Output of a DFT surrogate for known or invented materials (not calculations).

Formula	Space group	Functional	Mean linear thermal expansion at 300 K by r2SCAN [10⁻⁶/K]
Pt<sub>6</sub>IrCo<sub>5</sub>	Immm	ML-r²SCAN, quasi-harmonic to first order	10.3